| compound | theory | interface dipole potential step ΔV [eV] |
|---|---|---|
| film of tetragonal MgF2(100) on tetragonal Cu2CdGeSe4(001) | ML-r²SCAN+rVV10 | -0.12 |
| film of hexagonal Hf(10-10) on tetragonal TlInSe2(110) | ML-r²SCAN+rVV10 | 0.41 |
| film of tetragonal SrS2(112) on rhombohedral RhF3(01-12) | ML-r²SCAN+rVV10 | -3.33 |
| film of kesterite Cu2ZnSnS4(001) on cubic InSb(100) | ML-r²SCAN+rVV10 | 0.42 |
| R32 Ni3S2(01-12) on I-4 ZnIn2Se4(100) | ML-r²SCAN+rVV10 | -0.50 |
| Fm-3m CdF2(110) on Fm-3m CaS(100) | ML-r²SCAN+rVV10 | -0.11 |
| Pm-3m TbHg(111) on P63mc CdBr2(0001) [4H polytype] | ML-r²SCAN+rVV10 | -1.15 |
| film of rhombohedral Sb(0001) on monoclinic TaON(100) | ML-r²SCAN+rVV10 | -0.79 |
| film of trigonal Ta2C(10-10) on orthorhombic K2S3(010) | ML-r²SCAN+rVV10 | 0.80 |
| Pm-3m PrB6(111) on P63mc ZnO(11-20) | ML-r²SCAN+rVV10 | -0.41 |
| film of cubic ZnGa2O4(111) on orthorhombic Sr2Ta2O7(010) | ML-r²SCAN+rVV10 | 0.13 |
| Fm-3m GeTe(100) on I-42d CaGeN2(001) | ML-r²SCAN+rVV10 | 1.03 |